ML-HSE06 predicts that triclinic C16H12BrMnN2O3S (1-21) (P-1, triclinic) (from the bulk band edges) has an ionization energy of 6.04 eV.
ML-r2SCAN+rVV10 predicts that K2ZnS2 (Ibam) has an electron effective mass of 0.32 electron masses.
ML-HSE06 with spin–orbit coupling gives the GaP/In0.1875Al0.5Ga0.3125P interface, coherently strained to (001)-oriented GaAs (remark: this method failed a lab check) a hole barrier from the first layer into the second of 0.37 eV.
ML-r2SCAN gives monoclinic Mg2NiGa2 (C2/m, monoclinic) a plasma frequency of 5.76 eV.